# Machine-learning estimates for known or invented materials

Crystal & Symmetry & System & Theory & Remark & ΔE$_{f}$(q = 0) with the Fermi energy at the VBM [eV] \\
\hline
AgCd2AlTe4 & I-42m & Cr on Al's site, in the growth that favours it most & ML-r2SCAN+rVV10 with HSE06 band edges & further charges may be stable & 1.19 \\
apatite-type Sr$_{5}$V$_{3}$O$_{12}$F & - & H at an interstitial site, growth conditions giving the lowest defect formation energy & ML-r2SCAN with HSE06 band edges & further charges may be stable & 1.81 \\
triclinic Mg$_{2}$Sb$_{2}$O$_{7}$ & P-1, triclinic & Se-for-Sb substitution, growth conditions giving the lowest defect formation energy & ML-r2SCAN with HSE06 band edges & further charges may be stable & 2.19 \\
BiSb3Te6 & R-3m & Pb on Bi's site, in the growth that favours it most & ML-r2SCAN+rVV10 with HSE06 band edges & further charges may be stable & 0.18 \\